The following values are all machine-learning estimates of the named functional's results, rather than calculations or measurements. Some random noise has been added.

ML-estimated HSE | Br_Ge-Sn_Si in zinc blende Si0.5Ge0.5 (long-range-ordered alloy) | binding energy for neutral defects (> 0 is attractive) | 0.45 eV
The table lists the ML-estimated HSE E_bind (neutral pair from neutral constituents, energy cost of separating the pair) for substitutional silver complexed with substitutional carbon in Ge (germanium) as 0.2 eV.
The predicted binding energy Eb for neutral pair from neutral constituents (positive means attraction) for a H-on-Si substitution complexed with the Zr interstitial (H_Si–Zr_i) in zinc blende Si0.5Ge0.5 (F-43m, No. 216, ordered alloy structure), using ML-estimated HSE, is 3.1 eV.
For Al on Si's site next to Nb on Si's site in diamond cubic Si (Fd-3m), the pairing energy (energy released on pairing) for neutral defects at the ML-estimated HSE level of theory is 1.3 eV.
The ML-estimated HSE result for the binding energy Eb for neutral defects (positive = bound) of a nearest-neighbor F_i–Mn_Ge pair in zinc-blende SiGe (ordered alloy) is 0.92 eV.
For the pairing energy for neutral defects (> 0 is attractive) of Li on Si's site next to P on Si's site in diamond cubic Si (Fd-3m), ML-estimated HSE yields about 2.3 eV.
For the Se2NV cluster in Ge, we find the ML-estimated HSE total binding energy (fully separated minus clustered, neutral charge states throughout) to be 5.96 eV.
Density functional theory with ML-estimated HSE puts the binding energy Eb (neutral pair from neutral constituents, positive = bound) for Mg on Si's site next to interstitial Ni in zinc-blende SiGe (F-43m, an ordered alloy) at 1.8 eV.
The overall cluster binding energy (all species neutral, positive when more stable than the fully separated parts) for a monovacancy with four Ga substituted in its first shell in α-Ge, according to ML-estimated HSE, is about 2.2 eV.
System: Nb on Ge's site next to interstitial Cl in diamond-cubic Ge (Fd-3m); functional: ML-estimated HSE; binding energy (positive if they attract) (between neutral defects): 2.45 eV.
ML-estimated HSE E_bind (positive = bound) for neutral defects for a Na dopant on a Ge site complexed with a Ta dopant on a Ge site in zinc-blende SiGe (ordered arrangement of the alloy atoms): about 1.0 eV.
For C on Ge's site next to Fe on Ge's site in zinc-blende SiGe (F-43m, an ordered alloy), the pair binding energy (neutral pair from neutral constituents, energy released on pairing) at the ML-estimated HSE level of theory is about -0.04 eV.
